Estimates from a network trained on simulations (not simulated directly):

Calculations on the (100) facet of Zr4Zn3Hf [#123] with ML-r2SCAN yield a work function Φ of 3.80 eV.
Calculations on the (211) facet of Ba3SrSnGe2Pd3 [#225] with ML-r2SCAN+rVV10 yield a work function Φ of 2.65 eV.
Calculations on the (01-15) surface of Zn2Ni3SrO8 [R-3m] with ML-r2SCAN yield a work function Φ of 4.82 eV.
With ML-PBEsol, we obtain for the (021) facet of Sr2PdZn3 [#25] a work function Φ of 3.07 eV.
Calculations on the (100) facet of Sr4MgAg [#123] with ML-r2SCAN yield a work function Φ of 2.73 eV.
Calculations on the (301) facet of V2YRu2 [#127] with ML-r2SCAN yield a work function Φ of 3.52 eV.
Calculations on the (100) facet of Co2B [#58] with ML-r2SCAN yield a work function Φ of 4.68 eV.
With ML-PBEsol, we obtain for the (11-20) facet of Fe4CoZnSi4 [#160] a work function Φ of 4.97 eV.